Crystal  Method  Remark  ΔE_form [eV per atom]
a-Se0.95H0.05 (ρ = 2.303 g/cm³)  ML-r2SCAN+rVV10  a learned potential made the glass  0.18
a-Ta0.54W0.24Nb0.22O2.62  ML-r2SCAN+rVV10  a learned potential made the glass  -2.76
amorphous Ni0.69P0.17Cu0.14 alloy  ML-r²SCAN  a learned potential made the glass  -0.18
amorphous Mg63Sr20Al17 oxide  ML-r2SCAN+rVV10  a learned potential made the glass  -2.99
a-Te0.76Ga0.16Mg0.05Pd0.03  ML-r²SCAN  a learned potential made the glass  -0.15
amorphous silicon aluminum oxynitride (Si0.64Al0.36O0.929N0.594)  ML-r2SCAN+rVV10  a learned potential made the glass  -2.22
a-C-Si (48 at.% Si, balance C, ρ = 2.043 g/cm³)  ML-r2SCAN+rVV10  a learned potential made the glass  0.41
a-Ti0.84Bi0.16O1.92  ML-r2SCAN+rVV10  a learned potential made the glass  -3.04
a-In0.62Nb0.22Ba0.16O1.64  ML-r2SCAN+rVV10  a learned potential made the glass  -2.30
a-Al0.45B0.38Fe0.09C0.08  ML-r²SCAN  a learned potential made the glass  0.00
a-Mg0.4Ti0.37Nb0.23O1.72  ML-r2SCAN+rVV10  a learned potential made the glass  -3.09
amorphous Fe0.57Ti0.33Hf0.1 alloy  ML-r²SCAN  a learned potential made the glass  0.01
amorphous B62Ta32Al6 oxide  ML-r2SCAN+rVV10  a learned potential made the glass  -2.72
amorphous B78Si22 oxynitride with 27% N  ML-r2SCAN+rVV10  a learned potential made the glass  -2.11
a-Si0.4Ge0.36S0.24  ML-r2SCAN+rVV10  a learned potential made the glass  -0.05
amorphous Si63Hf20In17 oxide  ML-r2SCAN+rVV10  a learned potential made the glass  -2.90
amorphous Cu0.92Co0.05Y0.03 alloy  ML-r²SCAN  a learned potential made the glass  0.08
amorphous Zr77Ta23 oxide  ML-r2SCAN+rVV10  a learned potential made the glass  -3.51
a-Se0.71Ge0.19P0.1  ML-r2SCAN+rVV10  a learned potential made the glass  -0.10
a-Ba0.67P0.25Al0.08O1.42  ML-r2SCAN+rVV10  a learned potential made the glass  -3.06
amorphous Fe0.53B0.3W0.17 alloy  ML-r²SCAN  a learned potential made the glass  0.06
a-Hf0.5Si0.26Ta0.24O2.12  ML-r2SCAN+rVV10  a learned potential made the glass  -3.32
amorphous Co69Zr31  ML-r²SCAN  a learned potential made the glass  -0.08
a-In0.71Mg0.14Ge0.1Zn0.05O1.46  ML-r2SCAN+rVV10  a learned potential made the glass  -1.90